formula; theory; remark; static dielectric constant
amorphous HfTaGeOx (Hf:Ta:Ge = 60:30:10); ML-DFT-r2SCAN; a learned potential made the glass; 17.4
amorphous ZnWInOx (Zn:W:In = 76:17:7); ML-DFT-r2SCAN; a learned potential made the glass; 14.4
amorphous Sn68W24Si8 oxide; ML-DFT-r2SCAN; a learned potential made the glass; 12.9
amorphous Mo91Ga9 oxide; ML-DFT-r2SCAN; a learned potential made the glass; 12.0
amorphous Sn65Ta24Zn11 oxide; ML-DFT-r2SCAN; a learned potential made the glass; 15.7
amorphous Ni74Al15Mg11 oxide; ML-DFT-r2SCAN; a learned potential made the glass; 11.4
amorphous GeBiTiHfOx (Ge:Bi:Ti:Hf = 76:11:10:3); ML-DFT-r2SCAN; a learned potential made the glass; 8.2
amorphous hafnium silicon oxide (Si/(Hf+Si) = 0.29); ML-DFT-r2SCAN; a learned potential made the glass; 13.2
amorphous W-B-O-N (cation ratio W:B = 54:46, N/(N+O) = 0.37); ML-DFT-r2SCAN; a learned potential made the glass; 10.8
amorphous SiTiCaOx (Si:Ti:Ca = 50:35:15); ML-DFT-r2SCAN; a learned potential made the glass; 9.7
amorphous TiSrSiOx (Ti:Sr:Si = 39:36:25); ML-DFT-r2SCAN; a learned potential made the glass; 13.3
amorphous SiAlTiBOx (Si:Al:Ti:B = 38:34:23:5); ML-DFT-r2SCAN; a learned potential made the glass; 7.44
amorphous Si70Ba19Mg11 oxynitride with 28% N; ML-DFT-r2SCAN; a learned potential made the glass; 8.5
amorphous SnZnMgGaOx (Sn:Zn:Mg:Ga = 60:17:12:11); ML-DFT-r2SCAN; a learned potential made the glass; 14.0
amorphous TaTeOx (Ta:Te = 55:45); ML-DFT-r2SCAN; a learned potential made the glass; 20.9
amorphous Zn-In-O (cation ratio Zn:In = 87:13); ML-DFT-r2SCAN; a learned potential made the glass; 12.8